Machine-learning estimates, not calculations

ML-estimated HSE06 hybrid DFT gives Cu migration by the vacancy mechanism in La2O3 (space group P-3m1) (hexagonal, on La's site, paired with a vacancy of La, charge -5) a migration barrier of 1.29 eV.

estimated HSE06 hybrid DFT gives Mg on Si's site next to Na on Si's site in α-quartz SiO2 (space group P3221) a binding energy (positive if they attract) (Mg_Si(-2) + Na_Si(-1) → Mg_Si–Na_Si(-3)) of 0.49 eV.

ML-predicted r2SCAN meta-GGA gives Si(i) diffusion in bulk 2H-tungsten(IV) sulfide (space group #194) (q = 0) a migration barrier of 0.97 eV.

ML-r2SCAN meta-GGA predicts that Au migration by the interstitial mechanism in BAs (space group F-43m) (zinc-blende, charge -1) has a migration barrier of 1.19 eV.

estimated HSE06 hybrid DFT predicts that C on As's site next to Cu on Ga's site in CuAu-I ordered InGaAs2 (space group P-4m2) (an ordered alloy) (remark: shallow levels aren't counted) has a transition level above valence band (0/-1) of 0.08 eV.

ML-predicted HSE06 hybrid DFT gives the S–Zr complex (S(N)–Zr(Ga)) in hexagonal gallium mononitride a binding energy (positive if they attract) (between neutral defects) of -0.73 eV.

surrogate HSE06 hybrid DFT predicts that the As–H complex (As(O)–H(i)) in zincite (zinc monoxide) (remark: shallow levels aren't counted) has a transition level above valence band (+1/0) of 0.9 eV.

ML-predicted HSE06 hybrid DFT predicts that the Ga–Na complex (Ga(P)–Na(i)) in ZB indium monophosphide (remark: shallow levels aren't counted) has a transition level above valence band (0/-1) of 0.8 eV.

ML-estimated HSE06 hybrid DFT gives the Li–Si complex (Li(Zn)–Si(O)) in monoclinic indium gallium zinc oxide (space group #10) (ordered mixed crystal) (remark: shallow levels aren't counted) a transition level above valence band (0/-1) of 2.61 eV.

ML-predicted HSE06 hybrid DFT predicts that interstitial Cr next to interstitial Li in HfO2 (space group Pca21) has a binding energy (positive if they attract) (Cr_i(-2) + Li_i(+1) → Cr_i–Li_i(-1)) of 0.86 eV.

ML-estimated r2SCAN meta-GGA gives Fe migration by the vacancy mechanism in GaAs (space group F-43m) (zinc-blende, on Ga's site, paired with a vacancy of Ga, charge -5) a migration barrier of 1.9 eV.

estimated HSE06 hybrid DFT predicts that migration of the Se(O)–V(O) pair in θ-aluminum(III) oxide (space group #12) (q = +2) has a migration barrier of 2.57 eV.

surrogate HSE06 hybrid DFT gives the P–Na complex (P(Ge)–Na(i)) in diamond-cubic germanium (space group #227) a binding energy (positive if they attract) (Fermi level at the conduction band's bottom) of 0.09 eV.

ML-estimated HSE06 hybrid DFT gives migration of the S(O)–V(O) pair in bixbyite yttrium sesquioxide (space group #206) (q = +2) a migration barrier of 1.87 eV.

ML-HSE06 hybrid DFT gives the Al–Ni complex (Al(C)–Ni(i)) in β-carborundum a binding energy (positive if they attract) (Al_C(0) + Ni_i(+1) → Al_C–Ni_i(+1)) of 1.31 eV.

ML-HSE06 hybrid DFT predicts that the Ga–Ni complex (Ga(Ge)–Ni(i)) in rutile germanium(IV) oxide (remark: shallow levels aren't counted) has a transition level below conduction band (+1/0) of 1.43 eV.